| crystal | symmetry | functional | result |
|---|---|---|---|
| Mg2ZrTi | P4mm, no. 99 | ML-r²SCAN | ε2 at 633 nm 30 |
| W3U | Pm-3n, no. 223 | ML-r²SCAN | ρ0 × λ 14 ×10⁻¹⁶ Ω m² |